# Output of a DFT surrogate for materials that may not exist

ML-r2SCAN meta-GGA run on Li on BeTe(001) finished: interface energy = -2.7 J/m²